Surrogate-model predictions

estimated r2SCAN+rVV10 predicts that Sr(001) deposited on TiO2-ended cubic perovskite-type BaTiO3(001) (remark: this method failed a lab check: a work of adhesion's change between two substrates) has a work of separation of 2.19 J/m².
estimated r2SCAN+rVV10 predicts that Rh(111) deposited on C(111) (diamond type) (remark: this method failed its lab check) has a work of separation of 2.71 J/m².
estimated r2SCAN+rVV10 gives a film of monoclinic HfTe3(001) on perovskite Ti3AlN(100) a work of separation of 1.5 J/m².
estimated r2SCAN+rVV10 predicts that Pm-3m HoMg(110) on Fd-3m La2Hf2O7(110) (remark: this method failed a lab check: work of separation) has a work of separation of 1.12 J/m².
estimated r2SCAN+rVV10 predicts that a film of CsCl-type TiRe(100) on cubic NaF(100) (remark: this method failed a lab check: work of separation) has a work of separation of 1.3 J/m².
estimated r2SCAN+rVV10 predicts that a film of orthorhombic TaNi3(100) on tetragonal Ni2B(101) has a work of separation of 4.51 J/m².
estimated r2SCAN+rVV10 gives K(110) deposited on orthorhombic perovskite-type NaTaO3(001) (remark: this method failed a lab check: a work of adhesion's change between two substrates) a work of separation of 0.77 J/m².
estimated r2SCAN+rVV10 predicts that a film of monoclinic TaAs2(10-1) on TiSi2(010) [Cmcm] has a work of separation of 2.29 J/m².
estimated r2SCAN+rVV10 predicts that a film of cubic BaF2(110) on orthorhombic ZnCl2(100) has a work of separation of 0.58 J/m².
estimated r2SCAN+rVV10 predicts that a film of rhombohedral HgIn(10-14) on cubic Si(110) (remark: this method failed a lab check: work of separation) has a work of separation of 1.76 J/m².
estimated r2SCAN+rVV10 gives P63/mmc Pt2B(0001) on F-43m InP(110) (remark: this method failed a lab check: work of separation) a work of separation of 2.25 J/m².
estimated r2SCAN+rVV10 gives a film of cubic YPt3(110) on rhombohedral AlF3(11-20) (remark: this method failed a lab check: work of separation) a work of separation of 1.09 J/m².
estimated r2SCAN+rVV10 gives a film of TaN(10-10) [P-62m] on tetragonal Zr2Si(211) a work of separation of 4.29 J/m².
estimated r2SCAN+rVV10 predicts that a film of tetragonal MnIr(112) on hexagonal MnSb(10-10) has a work of separation of 2.67 J/m².
estimated r2SCAN+rVV10 gives a film of tetragonal TiSb2(101) on cubic KBr(110) (remark: this method failed a lab check: work of separation) a work of separation of 0.52 J/m².
estimated r2SCAN+rVV10 gives La(001) deposited on SiO2(001) (α-cristobalite type) (remark: this method failed a lab check: a work of adhesion's change between two substrates) a work of separation of 2.93 J/m².
estimated r2SCAN+rVV10 predicts that a film of scheelite-type CaZnF4(101) on trigonal La2O2S(01-11) has a work of separation of 0.95 J/m².
estimated r2SCAN+rVV10 gives a film of body-centered cubic V(111) on monoclinic PbTi3O7(001) (remark: this method failed a lab check: work of separation) a work of separation of 3.23 J/m².
estimated r2SCAN+rVV10 gives a film of orthorhombic GeS(001) on rhombohedral B(01-12) a work of separation of 2.06 J/m².
estimated r2SCAN+rVV10 gives a film of D03 LaMg3(110) on hexagonal Sr(0001) a work of separation of 1.18 J/m².
estimated r2SCAN+rVV10 gives a film of MAX-phase Zr2InN(0001) on monoclinic Hf2Te(100) a work of separation of 2.48 J/m².
estimated r2SCAN+rVV10 gives P6/mmm LaGa2(0001) on R-3m Y2C(0001) a work of separation of 2.8 J/m².
estimated r2SCAN+rVV10 gives a film of cubic Ni3Ge(111) on hexagonal Pt2B(10-10) a work of separation of 3.61 J/m².
estimated r2SCAN+rVV10 predicts that a film of CrB-type TaB(111) on monoclinic TaTe2(20-1) has a work of separation of 1.2 J/m².
estimated r2SCAN+rVV10 predicts that a film of rhombohedral Sr3P2O8(01-12) on rhombohedral ZnSnF6(01-12) has a work of separation of 0.96 J/m².
estimated r2SCAN+rVV10 gives Ti(0001) on BeAl2O4(101) (olivine structure) (remark: this method failed a lab check: a work of adhesion's change between two substrates) a work of separation of 2.62 J/m².
estimated r2SCAN+rVV10 gives a film of B2 SmRh(110) on hexagonal YGa2(0001) a work of separation of 2.53 J/m².
estimated r2SCAN+rVV10 predicts that R-3m SrZrN2(10-14) on F-43m AgI(110) has a work of separation of 0.68 J/m².
estimated r2SCAN+rVV10 predicts that Fm-3m YH2(111) on Im-3m K(111) has a work of separation of 0.4 J/m².
estimated r2SCAN+rVV10 predicts that a film of cubic ZrB12(111) on hexagonal LiO(0001) (remark: this method failed a lab check: work of separation) has a work of separation of 1.05 J/m².
estimated r2SCAN+rVV10 gives F-43m BAs(110) on P2/c ScNbO4(010) a work of separation of 0.46 J/m².
estimated r2SCAN+rVV10 predicts that a film of full-Heusler Co2FeAl(100) on tetragonal Ni3P(110) has a work of separation of 3.4 J/m².